Values estimated by a neural network for possibly hypothetical materials (not simulated directly)

Q: What does ML-r²SCAN give for orthorhombic SrZr3CS5 (space group Pnma) (remark: without LO-TO splitting)?
A: The highest Γ-point phonon frequency is 667 cm⁻¹.

Q: What does ML-rev-vdW-DF2 give for Mg6ZnAl2 (space group P-62m)?
A: The formation energy per atom is 0.0 eV per atom.

Q: What does an ML model of the study of adsorption in HSE06+D4 (starting from r²SCAN+rVV10's structures) give for a (100)-oriented cubic AcW4S8 surface (space group F-43m)?
A: The ΔE_ads(CO) at the HSE06-D4 level is -1.2 eV.

Task: estimate the ML-r²SCAN+rVV10 result for tetragonal Th2O2TeSe (space group P4/nmm).
Answer: estimated bandgap energy 0.8 eV

Q: What does ML-HSE06 + spin-orbit coupling give for Zn0.6875Cd0.3125Se/Zn0.3125Cd0.5625Mg0.125S on Zn0.5625Cd0.4375Se0.75Te0.25(001) (remark: this method failed a lab check)?
A: The conduction band offset Ec(Zn0.3125Cd0.5625Mg0.125S) − Ec(Zn0.6875Cd0.3125Se) is 0.0 eV.

Task: estimate the ML-r²SCAN+rVV10 with HSE06 band edges result for monoclinic HfZrO4(001) [ferroelectric hafnia (100)] with a SrAu2O4(110) overlayer.
Answer: valence band offset Ev(SrAu2O4) − Ev(HfZrO4) 0.9 eV

Q: What does ML-r²SCAN+rVV10 with HSE06 band edges give for CdP2(100) with an Ag2O3(010) overlayer?
A: The valence band offset Ev(Ag2O3) − Ev(CdP2) is -0.8 eV.

Q: What does ML-r²SCAN give for amorphous Nb45S15In40 (remark: a learned potential made the glass)?
A: The static dielectric constant is 21.

Task: estimate the ML-r²SCAN with HSE06 band edges result for V2C on 3C-SiC(110) (remark: this method failed a lab check).
Answer: electron injection barrier 0.5 eV

Q: What does ML-PBEsol give for tetragonal ZnAlSiO3N (space group P4mm)?
A: The formation energy per atom is -2.1 eV per atom.

Task: estimate the ML-r²SCAN+rVV10 result for glassy Al35.7Nb3.1O61.2 (remark: a learned potential made the glass).
Answer: Young's modulus (Y) 159 GPa

Q: What does ML-HSE06 give for tetragonal Sc3Bi4Pb2Br2ClO12 (space group P4/mmm)?
A: The estimated bandgap energy is 2.0 eV.